crystal, space group, functional, electron mass (in the ab plane) [m_e]
RbLi2BiCl6, R-3, ML-r2SCAN+rVV10, 0.93